Estimated by a model fitted to DFT

1. baddeleyite (zirconium oxide), As-Cl pair (As$_{\mathrm{O}}$–Cl$_{\mathrm{O}}$): ML-HSE06 binding energy (positive if they attract) (Fermi level at the conduction band's bottom) 0.54 eV
2. rutile stannic oxide [P4$_{2}$/mnm, No. 136], Si-Co pair (Si$_{\mathrm{Sn}}$–Co$_{\mathrm{i}}$): ML-predicted HSE06 (remark: shallow levels aren't counted) transition level above valence band (+2/+1) 2.23 eV
3. zinc-blende aluminium arsenide [F$\bar{4}$3m, No. 216], Ga-N pair (Ga$_{\mathrm{As}}$–N$_{\mathrm{As}}$): estimated HSE06 binding energy (positive if they attract) (Ga_As(+1) + N_As(0) → Ga_As–N_As(+1)) 0.33 eV
4. diamond cubic elemental silicon, P-Fe pair (P$_{\mathrm{Si}}$–Fe$_{\mathrm{i}}$): surrogate HSE06 binding energy (positive if they attract) (Fermi level at mid-gap) -0.18 eV
5. beta-Si3N4 [P63/m], S on N's site next to interstitial O: ML-estimated HSE06 binding energy (positive if they attract) (between neutral defects) 3.61 eV
6. InP [F-43m], C migration by the vacancy mechanism, zinc-blende, on P's site, paired with a vacancy of P, charge +2: ML-HSE06 migration barrier 2.34 eV
7. monoclinic hafnium dioxide, W-W pair (W$_{\mathrm{Hf}}$–W$_{\mathrm{Hf}}$): surrogate HSE06 (remark: shallow levels aren't counted) transition level above valence band (+4/+3) 2.34 eV
8. zinc-blende SiGe [F-43m], Sn on Ge's site next to interstitial vanadium (V, which isn't a vacancy), an ordered alloy: estimated HSE06 (remark: shallow levels aren't counted) transition level above valence band (+2/+1) 0.25 eV
9. 4H-carborundum, Ag-B pair (Ag$_{\mathrm{C}}$–B$_{\mathrm{Si}}$): ML-predicted HSE06 (remark: shallow levels aren't counted) transition level below conduction band (-1/-2) 0.95 eV
10. indium gallium zinc oxide (InGaZnO$_{4}$) [P2/m, No. 10], Si-K pair (Si$_{\mathrm{Zn}}$–K$_{\mathrm{i}}$), chemically ordered alloy: ML-HSE06 binding energy (positive if they attract) (between neutral defects) -0.66 eV
11. tetragonal SrTiO3 [I4/mcm], P on O's site next to W on Sr's site: estimated HSE06 binding energy (positive if they attract) (P_O(-1) + W_Sr(+1) → P_O–W_Sr(0)) 1.03 eV
12. molybdenite (molybdenum(IV) sulfide) [P6$_{3}$/mmc, No. 194], Al-P pair (Al$_{\mathrm{Mo}}$–P$_{\mathrm{S}}$): surrogate HSE06 binding energy (positive if they attract) (between neutral defects) 0.5 eV
13. sapphire (aluminium oxide), C-Te pair (C$_{\mathrm{O}}$–Te$_{\mathrm{O}}$): surrogate HSE06 binding energy (positive if they attract) (Fermi level at the valence band's top) -2.77 eV
14. bixbyite In2O3 [Ia-3], Be on In's site next to Cd on In's site: ML-HSE06 binding energy (positive if they attract) (Be_In(0) + Cd_In(-1) → Be_In–Cd_In(-1)) 0.32 eV
15. cubic boron monoarsenide, F-La pair (F$_{\mathrm{As}}$–La$_{\mathrm{B}}$): surrogate HSE06 (remark: shallow levels aren't counted) transition level above valence band (0/-1) 1.36 eV
16. alpha-quartz silicon dioxide [P3$_{2}$21, No. 154], Ba-N pair (Ba$_{\mathrm{Si}}$–N$_{\mathrm{O}}$): surrogate HSE06 binding energy (positive if they attract) (Ba_Si(-2) + N_O(0) → Ba_Si–N_O(-2)) 0.28 eV
17. cubic gallium(III) phosphide, As-Zn pair (As$_{\mathrm{P}}$–Zn$_{\mathrm{Ga}}$): ML-HSE06 binding energy (positive if they attract) (Fermi level at the conduction band's bottom) 0.02 eV
18. wurtzite gallium(III) nitride [P6$_{3}$mc, No. 186], Si-Sr pair (Si$_{\mathrm{Ga}}$–Sr$_{\mathrm{Ga}}$): estimated HSE06 binding energy (positive if they attract) (Fermi level at the valence band's top) 0.2 eV
19. cubic Sc2O3 [Ia-3], Sn on Sc's site next to interstitial H: ML-predicted HSE06 binding energy (positive if they attract) (Sn_Sc(+1) + H_i(+1) → Sn_Sc–H_i(+2)) -0.24 eV
20. 2H-WSe2 [P63/mmc], Re on W's site next to interstitial N: ML-estimated HSE06 binding energy (positive if they attract) (Re_W(+1) + N_i(0) → Re_W–N_i(+1)) 0.32 eV
21. zinc-blende boron nitride, Sb-vacancy pair (Sb$_{\mathrm{B}}$–V$_{\mathrm{N}}$): ML-estimated HSE06 (remark: shallow levels aren't counted) transition level above valence band (+3/+2) 1.67 eV
22. ordered Hf$_{0.5}$Zr$_{0.5}$O$_{2}$ [Pc, No. 7], Ag-vacancy pair (Ag$_{\mathrm{Hf}}$–V$_{\mathrm{Zr}}$), chemically ordered alloy: ML-predicted HSE06 binding energy (positive if they attract) (Ag_Hf(-3) + v_Zr(-4) → Ag_Hf–v_Zr(-7)) -1.17 eV